Estimates, from a fitted model

Columns: ML-estimated E_g [eV]; ML-estimated enthalpy of formation [eV per atom]; ML-estimated bulk modulus B [GPa]
NaB0.952S0.952N0.9Cl0.1 | 3.73 -0.9 26.0
MnGa2S0.75Se3.25 [I-4] | 2.74 -0.8 47.0
Cs1.84Rb0.16PtBr6 | 1.82 -1.2 11.7
Lu2S2O9 | 7.90 -2.7 86
PSI | 2.31 -0.18 13.2
K2Nd1.98Lu0.02Sb2O9 | 4.03 -2.6 107
KSmTe2 | 2.19 -1.6 28.6
HfTl1.85Cu0.15PbS4 | 1.44 -0.9 37.9
La3FeRh6Se15 | 0.40 -1.0 83
Pb1.3Sn1.7O4 | 2.34 -1.6 45.9
SrBiS2Br | 1.55 -1.4 36.6
Rb0.08Cs0.92TbSe2 | 2.91 -2.0 37.9
NaAlS2 | 4.34 -1.5 34.1
Y2Pd3PtO8 | 1.42 -1.9 170
Cs0.68Mn1.6K0.12S2 | 2.26 -1.2 25.7
InRhZn4O7 | 2.35 -1.7 171
CuRh2F8 [I422] | 2.31 -1.8 59
CdBiIO2 | 2.57 -1.1 45.3
NiZn(SeO4)2 | 3.78 -1.1 72
YbNd0.97Ho0.03Se3 [Cmcm] | 1.36 -2.0 69
Ca10Ge16(La2O17)3 | 4.98 -2.7 109
RbSn2N3 | 1.64 -0.15 101
Sr3Se4 | 1.89 -1.9 41.9
Ag7PRu2S6Se4 | 1.22 -0.26 52
SrCaAl2Zr0.5Si1.5N6 | 3.91 -1.5 139
EuLiSbSe4 | 0.99 -1.1 37.3
ReH7C3Se2O | 2.40 -0.18 12.4
Lu0.25Sm0.75N | 1.37 -1.8 169
SrSc6Ag2GeO13 | 4.09 -3.1 152
EuAg4WO6 | 2.20 -1.5 88
Al2GeIn8Sb2Se20 | 1.64 -0.62 30.5
Zr2ON2 [P6_3/mmc] | 3.04 -2.4 209